These calculated values have been blurred a little, so none is exact

crystal & space group & system & method & remark & ε(0/-1) above the valence band maximum [eV] \\
\hline
HfZrO4 & Pc & Al_Hf-Sr_Hf complex, an ordered alloy & approximate HSE06 & the host may rearrange around Al_Hf–Sr_Hf(0); the host may rearrange around Al_Hf–Sr_Hf(-1) & 1.06 \\